Estimates for ideal, clean interfaces

Formula & Theory & Remark & Result \\
\hline
Ta$_2$Si(112) covered by Re(0001) & surrogate r2SCAN+rVV10 & this method has passed no lab check, and failed one on pairs that react & interfacial cleavage energy 4.73 J m⁻² \\
tetragonal V$_5$Si$_3$(110) on a rhombohedral SrNiF$_6$(10$\bar{1}$0) substrate & surrogate r2SCAN+rVV10 & this method failed a lab check: work of separation & work of separation (WoS) 4.01 J m⁻² \\
orthorhombic CaSnO$_3$(010) on a cubic InP(110) substrate & surrogate r2SCAN+rVV10 & - & work of separation (WoS) 1.13 J m⁻² \\
hexagonal Os(0001) on a tetragonal Ni$_2$B(101) substrate & surrogate r2SCAN+rVV10 & - & work of separation (WoS) 5.2 J m⁻² \\